Predictions of a model fitted to DFT for materials that may not exist.

Within ML-DFT (r2SCAN), the (20-1) surface of WO3 (space group P21/c) is found to have a predicted surface band gap of 1.76 eV.

Ba2MgSi2O7 (space group P-421m) was studied in ML-r2SCAN with spin–orbit coupling, where its conduction-band spin splitting equals 0.0 meV.

Within ML-DFT (r2SCAN), CaPdGa5 (space group P4/mmm) is found to have a σ<sub>abs</sub>/V for a small spherical nanoparticle in water at λ = 700–1350 nm of 3.23 μm²/μm³.

AsPS4 (space group P-42c) was studied in ML-r2SCAN+rVV10 and r2SCAN, where its E<sub>b</sub> (hole polaron) equals 51 meV.